Estimated by a model fitted to DFT

Task: estimate the estimated HSE06 result for the nearest-neighbour configuration of the F-on-O substitution and the Se-on-O substitution in monoclinic HfO2.
Answer: binding energy when E_F lies at the host's own trapped hole's level -1.66 eV